Compound, Theory, Remark, Valence offset (film less substrate) [eV]
SnSe(010) (Cmcm) covered by rhombohedral CdCl2(0001), ML-r2SCAN+rVV10 with HSE06 band edges, -, -4.47
tetragonal Cu2HgGeS4(110) covered by monoclinic SrBi2O4(100), ML-r2SCAN+rVV10 with HSE06 band edges, -, -0.94
"Cmce KO(110) on F-43m ZnS(111)A, fit 2", ML-r2SCAN+rVV10 with HSE06 band edges, -, 0.42
tetragonal Cu2ZnGeSe4(001) covered by cubic AlP(110), ML-r2SCAN+rVV10 with HSE06 band edges, -, -1.09
Pnma LaRhO3(001) on Fd-3m Si(100), ML-r2SCAN+rVV10 with HSE06 band edges, -, -0.95
Pnma GdScO3(110) on Fm-3m NaF(100), ML-r2SCAN+rVV10 with HSE06 band edges, 4f levels left out, 3.46
chalcopyrite CaGeN2(100) covered by monoclinic AlGa3N4(010) [wurtzite (11-20)], ML-r2SCAN+rVV10 with HSE06 band edges, -, -0.05
cubic BaSnO3(100) covered by trigonal CaMg2Sb2(10-11), ML-r2SCAN+rVV10 with HSE06 band edges, -, 3.24
cubic CaO(100) covered by B1 CdO(100), ML-r2SCAN+rVV10 with HSE06 band edges, -, 0.25
P21/m ZrS3(001) on Pmn21 Ag3AsS4(010), ML-r2SCAN+rVV10 with HSE06 band edges, -, -0.61
R-3m La2GeI2(0001) on P21/c Ba3P14(010), ML-r2SCAN+rVV10 with HSE06 band edges, -, 0.51
cubic PtP2(100) covered by rhombohedral Tl2O(0001), ML-r2SCAN+rVV10 with HSE06 band edges, -, -0.12